Rough figures, taken from calculations and perturbed at random

wurtzite GaN (space group P63mc), Mn on Ga's site next to S on N's site by approximate HSE06 -> ε(1+/0) − E_v 1.02 eV
wurtzite AlN (space group P63mc), Zn on Al's site next to Zr on Al's site by approximate HSE06 -> ε(1+/0) − E_v 0.02 eV
o-HfO2 (space group Pca2_1), O_{i}-H_{i} pair by approximate HSE06 -> ε(2+/1+) − E_v 0.44 eV
sapphire (Al2O3), V_{O}-V_{Al} pair by approximate HSE06 (remark: the host may rearrange around v_Al–v_O(-3)) -> ε(2-/3-) − E_v 5.52 eV